# Approximate values from a learned model for known or invented materials

We ran ML-DFT (r2SCAN) on a-SiO2 with a MoRe metal gate (remark: a learned potential made the glass; this method failed a lab check) and found that its EWF is 4.0 eV.
When Ca3Pt on amorphous HfO2 with 2 O/nm² between them is calculated with ML-DFT (r2SCAN) (remark: a learned potential made the glass; this method failed a lab check), the EWF is 3.3 eV.
When a-HfO2 with a crystalline Al3ZrN4 metal gate is calculated with ML-DFT (r2SCAN) (remark: a learned potential made the glass; this method failed a lab check), the EWF is 3.5 eV.
We ran ML-DFT (r2SCAN) on a-HfSiO4 with a Pt3Mn metal gate (remark: a learned potential made the glass; this method failed a lab check) and found that its EWF is 5.2 eV.
When a-Al2O3 with a Cd3Ta metal gate is calculated with ML-DFT (r2SCAN) (remark: a learned potential made the glass; this method failed a lab check), the EWF is 3.8 eV.
We ran ML-DFT (r2SCAN) on a-ZrO2 with a crystalline CrHf metal gate (remark: a learned potential made the glass; this method failed a lab check) and found that its EWF is 3.6 eV.
We ran ML-DFT (r2SCAN) on largely disordered Mo3Ca on amorphous HfO2 (remark: a learned potential made the glass; this method failed a lab check) and found that its EWF is 3.5 eV.
We ran ML-DFT (r2SCAN) on a-HfSiO4 with a NbNi metal gate (remark: a learned potential made the glass; this method failed a lab check) and found that its EWF is 4.2 eV.
We ran ML-DFT (r2SCAN) on a-Al2O3 with an Ir3Mn metal gate (remark: a learned potential made the glass; this method failed a lab check) and found that its EWF is 4.9 eV.
When a-Al2O3 with a crystalline NbOs metal gate is calculated with ML-DFT (r2SCAN) (remark: a learned potential made the glass; this method failed a lab check), the EWF is 4.4 eV.
We ran ML-DFT (r2SCAN) on a-Al2O3 with a largely disordered NiSr metal gate (remark: a learned potential made the glass; this method failed a lab check) and found that its EWF is 3.2 eV.
When a-Al2O3 with a largely disordered Pt3Rh metal gate, with 2 O/nm² at the interface is calculated with ML-DFT (r2SCAN) (remark: a learned potential made the glass; this method failed a lab check), the EWF is 5.8 eV.
When a-SiO2 with a Mo3V metal gate is calculated with ML-DFT (r2SCAN) (remark: a learned potential made the glass; this method failed a lab check), the EWF is 4.0 eV.
We ran ML-DFT (r2SCAN) on a-Al2O3 with a crystalline Zr3PdC4 metal gate, with 7 O/nm² at the interface (remark: a learned potential made the glass; this method failed a lab check) and found that its EWF is 4.4 eV.
When crystalline NbZrN2 on amorphous ZrO2 with 2 O/nm² between them is calculated with ML-DFT (r2SCAN) (remark: a learned potential made the glass; this method failed a lab check), the EWF is 3.9 eV.
When a-Al2O3 with a Fe3W metal gate is calculated with ML-DFT (r2SCAN) (remark: a learned potential made the glass; this method failed a lab check), the EWF is 4.3 eV.
When Bi3Ta on amorphous SiO2 is calculated with ML-DFT (r2SCAN) (remark: a learned potential made the glass; this method failed a lab check), the EWF is 4.1 eV.
We ran ML-DFT (r2SCAN) on a-ZrO2 with a Pd3Sr metal gate (remark: a learned potential made the glass; this method failed a lab check) and found that its EWF is 4.1 eV.
When a-HfO2 with a Rh3Co metal gate is calculated with ML-DFT (r2SCAN) (remark: a learned potential made the glass; this method failed a lab check), the EWF is 4.7 eV.
When largely disordered LaNb on amorphous HfO2 with 4.5 O/nm² between them is calculated with ML-DFT (r2SCAN) (remark: a learned potential made the glass; this method failed a lab check), the EWF is 3.3 eV.
We ran ML-DFT (r2SCAN) on a-Al2O3 with an AuLa metal gate (remark: a learned potential made the glass; this method failed a lab check) and found that its EWF is 3.4 eV.
We ran ML-DFT (r2SCAN) on a-HfSiO4 with a crystalline MoVN2 metal gate (remark: a learned potential made the glass; this method failed a lab check) and found that its EWF is 4.2 eV.
When a-Al2O3 with a crystalline Re3W metal gate, with 4.5 O/nm² at the interface is calculated with ML-DFT (r2SCAN) (remark: a learned potential made the glass; this method failed a lab check), the EWF is 4.8 eV.
We ran ML-DFT (r2SCAN) on a-Al2O3 with a ZrPd metal gate (remark: a learned potential made the glass; this method failed a lab check) and found that its EWF is 3.9 eV.
When a-ZrO2 with a crystalline RhAlC2 metal gate is calculated with ML-DFT (r2SCAN) (remark: a learned potential made the glass; this method failed a lab check), the EWF is 3.9 eV.
When a-Al2O3 with a V3Sc metal gate, with 4.5 O/nm² at the interface is calculated with ML-DFT (r2SCAN) (remark: a learned potential made the glass; this method failed a lab check), the EWF is 3.4 eV.
We ran ML-DFT (r2SCAN) on a-HfSiO4 with a crystalline W3YN4 metal gate (remark: a learned potential made the glass; this method failed a lab check) and found that its EWF is 4.3 eV.
When crystalline Lu on amorphous ZrO2 is calculated with ML-DFT (r2SCAN) (remark: a learned potential made the glass; this method failed a lab check), the EWF is 3.5 eV.
When a-ZrO2 with a crystalline Co3Ni metal gate is calculated with ML-DFT (r2SCAN) (remark: a learned potential made the glass; this method failed a lab check), the EWF is 4.5 eV.
We ran ML-DFT (r2SCAN) on a-Al2O3 with a crystalline Nb3MoC4 metal gate, with 4.5 O/nm² at the interface (remark: a learned potential made the glass; this method failed a lab check) and found that its EWF is 4.3 eV.
We ran ML-DFT (r2SCAN) on Sc3W on amorphous HfSiO4 (remark: a learned potential made the glass; this method failed a lab check) and found that its EWF is 3.7 eV.
We ran ML-DFT (r2SCAN) on a-Al2O3 with a crystalline Ga3Mo metal gate, with 7 O/nm² at the interface (remark: a learned potential made the glass; this method failed a lab check) and found that its EWF is 4.8 eV.